Surrogate-model predictions for known or invented materials (not simulated directly):

ML-HSE run on a-SiYLaON (28.8 at.% Si, 4.9 at.% Y, 1.4 at.% La, 60.3 at.% O and 4.5 at.% N) (remark: a learned potential made the glass) finished: estimated electronic gap counting tail states = 5.16 eV
ML-HSE run on amorphous silicon tantalum yttrium oxide (Ta/(Si+Ta+Y) = 0.36, Y/(Si+Ta+Y) = 0.16) (remark: a learned potential made the glass) finished: estimated electronic gap counting tail states = 5.10 eV
ML-HSE run on amorphous Ge30S3Se67 (remark: a learned potential made the glass) finished: estimated E_gap (excl. tail states) = 2.33 eV
ML-r²SCAN run on amorphous Si52Sc48 oxynitride with 21% N (remark: a learned potential made the glass) finished: estimated electronic gap counting tail states = 3.35 eV
ML-HSE run on amorphous Al40La35Y25 oxide (remark: a learned potential made the glass) finished: estimated electronic gap counting tail states = 5.13 eV
ML-HSE run on amorphous titanium tantalum strontium oxide (Ta/(Ti+Ta+Sr) = 0.19, Sr/(Ti+Ta+Sr) = 0.1) (remark: a learned potential made the glass) finished: estimated electronic gap counting tail states = 4.04 eV
ML-r²SCAN+D3 run on a-Se-S-As-Sb (28 at.% S, 24 at.% As and 16 at.% Sb, balance Se) (remark: a learned potential made the glass) finished: estimated E_gap (excl. tail states) = 1.67 eV
ML-HSE run on amorphous tantalum silicon aluminum oxide (Si/(Ta+Si+Al) = 0.2, Al/(Ta+Si+Al) = 0.09) (remark: a learned potential made the glass) finished: estimated electronic gap counting tail states = 4.75 eV
ML-r²SCAN run on amorphous scandium aluminum silicon tantalum oxide (Al/(Sc+Al+Si+Ta) = 0.33, Si/(Sc+Al+Si+Ta) = 0.09, Ta/(Sc+Al+Si+Ta) = 0.08) (remark: a learned potential made the glass) finished: estimated electronic gap counting tail states = 4.09 eV
ML-r²SCAN+D3 run on amorphous Si11Sb27Te41Se21 (remark: a learned potential made the glass) finished: estimated E_gap (excl. tail states) = 1.30 eV
ML-r²SCAN run on amorphous titanium silicon oxide (Ti0.71Si0.29O2) (remark: a learned potential made the glass) finished: estimated electronic gap counting tail states = 2.93 eV
ML-r²SCAN+D3 run on a-Te-Ge-Se-Si (26 at.% Ge, 23 at.% Se and 7 at.% Si, balance Te) (remark: a learned potential made the glass) finished: estimated E_gap (excl. tail states) = 1.13 eV
ML-r²SCAN run on amorphous Y40Si34Mg26 oxide (remark: a learned potential made the glass) finished: estimated electronic gap counting tail states = 4.41 eV
ML-r²SCAN+D3 run on amorphous Sn38Sb18Se27Te17 (remark: a learned potential made the glass) finished: estimated E_gap (excl. tail states) = 1.15 eV
ML-HSE run on amorphous aluminum yttrium lanthanum oxide (Al0.57Y0.24La0.19O1.5) (remark: a learned potential made the glass) finished: estimated electronic gap counting tail states = 5.24 eV
ML-r²SCAN run on amorphous Al48Ti28Si24 oxide (remark: a learned potential made the glass) finished: estimated electronic gap counting tail states = 3.10 eV